Compound; Functional; Remark; Work per unit area to separate the interface without relaxation [J/m²]
Mn3Ta electrode on HfO2; ML-r2SCAN meta-GGA; a learned potential made the glass; 3.1
crystalline V3Zr on amorphous HfO2; ML-r2SCAN meta-GGA; a learned potential made the glass; 3.9
crystalline ZrMo on amorphous HfO2 with 4.5 O/nm² between them; ML-r2SCAN meta-GGA; a learned potential made the glass; 3.5
Pb3Ir electrode on Al2O3; ML-r2SCAN meta-GGA; a learned potential made the glass; 0.2
crystalline TaYN2 electrode on SiO2; ML-r2SCAN meta-GGA; a learned potential made the glass; 1.5
Ir3Ta electrode on Al2O3; ML-r2SCAN meta-GGA; a learned potential made the glass; 2.0
crystalline Mo3AlC4 electrode on HfO2; ML-r2SCAN meta-GGA; a learned potential made the glass; 2.0
Bi3Pt on amorphous SiO2; ML-r2SCAN meta-GGA; a learned potential made the glass; 0.0
AlZn electrode on SiO2; ML-r2SCAN meta-GGA; a learned potential made the glass; 0.5
Rh3W electrode on ZrO2; ML-r2SCAN meta-GGA; a learned potential made the glass; 1.9
largely disordered Cr3Sn electrode on HfO2, with 4.5 interfacial O atoms per nm²; ML-r2SCAN meta-GGA; a learned potential made the glass; 2.3
largely disordered AgZr electrode on ZrO2; ML-r2SCAN meta-GGA; a learned potential made the glass; 3.5
crystalline NbZrC2 electrode on Al2O3, with 7 interfacial O atoms per nm²; ML-r2SCAN meta-GGA; a learned potential made the glass; 1.7
crystalline V3NbC4 electrode on HfO2, with 7 interfacial O atoms per nm²; ML-r2SCAN meta-GGA; a learned potential made the glass; 2.9
Hf3Ti electrode on Al2O3; ML-r2SCAN meta-GGA; a learned potential made the glass; 4.0
RhSb electrode on ZrO2; ML-r2SCAN meta-GGA; a learned potential made the glass; 0.2
crystalline HfC on amorphous Al2O3 with 4.5 O/nm² between them; ML-r2SCAN meta-GGA; a learned potential made the glass; 3.0
Zr3Os electrode on HfO2; ML-r2SCAN meta-GGA; a learned potential made the glass; 3.4
NiZn electrode on Al2O3, with 2 interfacial O atoms per nm²; ML-r2SCAN meta-GGA; a learned potential made the glass; 1.8
Tl3Nb electrode on HfO2; ML-r2SCAN meta-GGA; a learned potential made the glass; 0.4
NiAg electrode on Al2O3; ML-r2SCAN meta-GGA; a learned potential made the glass; 0.6
CoZn electrode on HfO2, with 7 interfacial O atoms per nm²; ML-r2SCAN meta-GGA; a learned potential made the glass; 3.0
W3Ti on amorphous Al2O3 with 4.5 O/nm² between them; ML-r2SCAN meta-GGA; a learned potential made the glass; 2.4
Os3Ti electrode on HfSiO4; ML-r2SCAN meta-GGA; a learned potential made the glass; 1.9
crystalline Ta3Pt electrode on Al2O3; ML-r2SCAN meta-GGA; a learned potential made the glass; 3.3
AlIn electrode on HfO2; ML-r2SCAN meta-GGA; a learned potential made the glass; 1.4
Ti3In on amorphous Al2O3 with 4.5 O/nm² between them; ML-r2SCAN meta-GGA; a learned potential made the glass; 2.4
crystalline Zr3RuN4 electrode on HfSiO4; ML-r2SCAN meta-GGA; a learned potential made the glass; 1.6
crystalline HfAlN2 electrode on HfSiO4, with 7 interfacial O atoms per nm²; ML-r2SCAN meta-GGA; a learned potential made the glass; 3.9
Mo3Ni electrode on HfO2; ML-r2SCAN meta-GGA; a learned potential made the glass; 2.6
crystalline HfW on amorphous HfO2 with 2 O/nm² between them; ML-r2SCAN meta-GGA; a learned potential made the glass; 3.7
crystalline Ru3Al electrode on ZrO2, with 2 interfacial O atoms per nm²; ML-r2SCAN meta-GGA; a learned potential made the glass; 2.2